These calculated values have been blurred a little, so none is exact

- InGaZnO4 (space group P2/m), Al_Ga-V_Zn complex, an ordered alloy: approximate HSE06 (remark: the host may rearrange around Al_Ga–v_Zn(0); Al_Ga–v_Zn can rearrange into a lower defect; the host may rearrange around v_Zn(0)) binding energy, neutral complex from neutral partners -0.32 eV
- In0.5Ga0.5As, with In and Ga in alternate (001) planes (the real alloy is mostly random), C on As's site next to Sn on In's site: approximate HSE06 binding energy evaluated at the conduction band's bottom 0.68 eV
- hexagonal GaN, Mn on the Ga sublattice in the first coordination shell of the Ga interstitial: approximate HSE06 (remark: Mn_Ga–Ga_i(+2) has rearranged away from the named sites) pair binding energy (Mn_Ga(-1) + Ga_i(+3) → Mn_Ga–Ga_i(+2)) 3.36 eV
- α-quartz SiO2, Al_Si substitution paired with germanium substituting for silicon: approximate HSE06 ε(0/-1) above the valence band maximum 1.26 eV
- bixbyite In2O3, Zn_In-F_i complex: approximate HSE06 (remark: Zn_In–F_i can rearrange into a lower defect; F_i can rearrange into a lower defect) charge-conserving binding energy for Zn_In(-1) + F_i(-1) → Zn_In–F_i(-2) 0.38 eV
- monoclinic HfO2, substitutional Si on the Hf sublattice paired with Si at a Hf site: approximate HSE06 charge-conserving binding energy for Si_Hf(0) + Si_Hf(+1) → Si_Hf–Si_Hf(+1) 0.9 eV
- Al2O3 (space group C2/m), interstitial Pt diffusion, θ-phase, charge +2: approximate HSE06 migration barrier (along [0 1 0]) 0.77 eV
- β-Ga2O3 (space group C2/m), nearest-neighbor pair of a Zn_Ga substitution and an In_Ga substitution: approximate HSE06 pair binding energy (In_Ga(0) + Zn_Ga(0) → In_Ga–Zn_Ga(0)) 0.08 eV
- diamond, aluminum at a carbon site paired with a carbon interstitial: approximate HSE06 transition level for -1/-2 relative to the VBM 3.87 eV
- HfZrO4 (space group Pc), Al on the Zr site next to an Y atom occupying a Hf site, an ordered alloy: approximate HSE06 (remark: the host may rearrange around Al_Zr–Y_Hf(+1)) position of the +1/0 level above the VBM 0.39 eV
- AlN (space group P63mc), interstitial Ge diffusion, wurtzite, charge +4: approximate HSE06 (remark: In r2SCAN a form with the displaced host atom further from the guest, or the host further rearranged, lies up to 0.5 eV below the lowest compact form) migration barrier (within the (0 0 1) plane) 2.63 eV
- 4H-SiC, P in place of one C atom next to an O interstitial: approximate HSE06 (remark: P_C–O_i(+1) is lower with its parts further apart) ε(+1/-1) above the valence band maximum 1.78 eV